formula & method & Gibbs energy of GB segregation [eV] \\
\hline
Hf in Ru at 450 K & ML-r2SCAN meta-GGA & -0.49 \\
Zn solute in Ta at 700 K & ML-r2SCAN meta-GGA & -0.81 \\
Mg solute in Al at 700 K & ML-r2SCAN meta-GGA & -0.31 \\
Cr solute in Ag at 550 K & ML-r2SCAN meta-GGA & -0.04 \\
O solute in Ir at 900 K & ML-r2SCAN meta-GGA & -1.33 \\
H-doped hcp-Co at 700 K & ML-r2SCAN meta-GGA & -0.17 \\
V in Ni at 750 K & ML-r2SCAN meta-GGA & -0.18 \\
I in Co at 900 K & ML-r2SCAN meta-GGA & -1.24 \\
Mg solute in Ag at 550 K & ML-r2SCAN meta-GGA & -0.14 \\
Be solute in Co at 600 K & ML-r2SCAN meta-GGA & -0.32 \\
Hf in Cu at 900 K & ML-r2SCAN meta-GGA & -0.82 \\
Tl solute in Cu at 750 K & ML-r2SCAN meta-GGA & -0.73 \\
Ba solute in Cu at 450 K & ML-r2SCAN meta-GGA & -2.33 \\
Sb solute in Ti at 500 K & ML-r2SCAN meta-GGA & -0.32 \\
O solute in Al at 900 K & ML-r2SCAN meta-GGA & -0.29 \\
Ba solute in Ta at 500 K & ML-r2SCAN meta-GGA & -1.70 \\
K solute in Au at 900 K & ML-r2SCAN meta-GGA & -0.90 \\
I solute in Ru at 850 K & ML-r2SCAN meta-GGA & -1.41 \\
N solute in Cu at 850 K & ML-r2SCAN meta-GGA & -0.57 \\
In in Ru at 600 K & ML-r2SCAN meta-GGA & -0.74 \\
Bi solute in Co at 400 K & ML-r2SCAN meta-GGA & -1.07 \\
La solute in Ag at 550 K & ML-r2SCAN meta-GGA & -0.94 \\
N solute in Al at 400 K & ML-r2SCAN meta-GGA & -0.41 \\
Ni solute in Rh at 700 K & ML-r2SCAN meta-GGA & -0.21 \\